According to ML-r2SCAN, quasi-harmonic to first order, orthorhombic AlGa₂Fe₃O₉ (Fddd, orthorhombic) has a mean linear thermal expansion at 300 K by r2SCAN of 5.9 10⁻⁶/K.